Estimates for ideal, clean interfaces

a Sc(0001) coating on CoSi(001) was studied in estimated r2SCAN+rVV10 (remark: this method has passed no lab check, and failed one on pairs that react), where its separation work equals 3.93 J m⁻².
a TiH₂(101) (I4/mmm)/TiO₂(101) (I4₁/amd) junction was studied in estimated r2SCAN+rVV10 (remark: this method failed a lab check: work of separation), where its ideal work of separation (W_sep) equals 1.17 J m⁻².